| formula | functional | remark | work of separation [J/m²] |
|---|---|---|---|
| Re(10-10) deposited on SiC(110) (F-43m) | ML-r2SCAN+rVV10 | this method failed a lab check | 4.12 |
| LiPd(10-10) deposited on BAs(110) | ML-r2SCAN+rVV10 | this method failed a lab check | 2.26 |
| NbSe2(0001) deposited on CrB(111) | ML-r2SCAN+rVV10 | this method failed a lab check | 1.27 |
| Im-3m Na(110) on I4/mmm Sr4P2O(101) | ML-r2SCAN+rVV10 | this method failed a lab check | 0.58 |
| Co2AlSi2(0001) deposited on MgSb2O6(100) | ML-r2SCAN+rVV10 | this method failed a lab check | 2.29 |
| Fd-3m YRh2(111) on P-3m1 HfS2(0001) | ML-r2SCAN+rVV10 | this method failed a lab check | 1.83 |
| Fm-3m ThO2(110) on R-3m KYS2(0001) | ML-r2SCAN+rVV10 | this method failed a lab check | 0.58 |
| Nb3Ge(111) deposited on YPtSb(110) | ML-r2SCAN+rVV10 | this method failed a lab check | 2.75 |
| LaB6(111) deposited on hexagonal C(0001) | ML-r2SCAN+rVV10 | this method failed a lab check | 0.39 |
| P63/mmc Zr(0001) on R-3m RbNdO2(0001) | ML-r2SCAN+rVV10 | this method failed a lab check | 0.29 |
| W5Si3(100) deposited on Cu2SnTe3(010) | ML-r2SCAN+rVV10 | this method failed a lab check | 1.69 |
| SrWO4(001) deposited on GaAs(110) | ML-r2SCAN+rVV10 | this method failed a lab check | 0.48 |
| YNi2(100) deposited on tetragonal BaTiO3(110) | ML-r2SCAN+rVV10 | this method failed a lab check | 2.08 |
| YSi(001) deposited on MgI2(0001) | ML-r2SCAN+rVV10 | this method failed a lab check | 0.32 |
| CdCN2(01-12) deposited on LaMg(100) | ML-r2SCAN+rVV10 | this method failed a lab check | 2.11 |
| YPt2(100) deposited on Fe(100) | ML-r2SCAN+rVV10 | this method failed a lab check | 3.39 |
| MnAl(201) deposited on Y3Al5O12(110) | ML-r2SCAN+rVV10 | this method failed a lab check | 1.90 |
| P63/mcm Zr5Ge3(10-10) on Fm-3m Cs2ZrCl6(111) | ML-r2SCAN+rVV10 | this method failed a lab check | 0.84 |
| IrGe4(10-10) deposited on Bi2Te2Se(0001), coincidence cell 2 | ML-r2SCAN+rVV10 | this method failed a lab check | 0.64 |
| KBr(100) deposited on cubic CdS(110) | ML-r2SCAN+rVV10 | this method failed a lab check | 0.29 |
| TiN(100) deposited on WO3(001) | ML-r2SCAN+rVV10 | this method failed a lab check | 1.37 |
| Ti(10-11) deposited on PtCoO2(0001) | ML-r2SCAN+rVV10 | this method failed a lab check | 6.96 |
| Ca2AsI(10-14) deposited on TiAl(110) | ML-r2SCAN+rVV10 | this method failed a lab check | 1.14 |
| GaAs(110) deposited on Se(10-10) | ML-r2SCAN+rVV10 | this method failed a lab check | 0.37 |